Properties predicted by machine learning (not first-principles results).

1. KLiTh2O5 [I4/mcm]: ML-hybrid DFT (HSE06) estimated bandgap 5.26 eV
2. Sb43S37Ge20 glass: ML-r²SCAN+rVV10 (remark: a learned potential made the glass) formation energy relative to the pure elements -0.06 eV per atom